Surrogate-model predictions

{"formula": "film of orthorhombic BaPd(010) on cubic GaSb(110)", "xc": "ML-r2SCAN+rVV10", "remark": "this method failed a lab check: work of separation", "work of separation [J/m²]": 1.02}
{"formula": "film of tetragonal YB4(100) on hexagonal Tb(0001)", "xc": "ML-r2SCAN+rVV10", "work of separation [J/m²]": 2.99}